Estimates, from a fitted model

In GeMoO₄, ML-estimated formation enthalpy is -2.1 eV/atom.
In lutetium tribromide (P2₁/c), ML-estimated formation enthalpy is -2.1 eV/atom.
In K₂LaH₅, ML-estimated formation enthalpy is -0.43 eV/atom.
In ErS₄, ML-estimated formation enthalpy is -1.2 eV/atom.
In Co3Ge2, ML-estimated formation enthalpy is -0.20 eV/atom.
In Tl₂Zn₃O₄, ML-estimated formation enthalpy is -1.3 eV/atom.
In HfN3, ML-estimated formation enthalpy is -0.60 eV/atom.
In Ca3Ni22 (I41/amd), ML-estimated formation enthalpy is -0.11 eV/atom.
In indium antimonate, ML-estimated formation enthalpy is -1.8 eV/atom.
In hafnium(IV) bromide, ML-estimated formation enthalpy is -1.6 eV/atom.
In CdC₂, ML-estimated formation enthalpy is 0.80 eV/atom.
In S₃O₈, ML-estimated formation enthalpy is -1.2 eV/atom.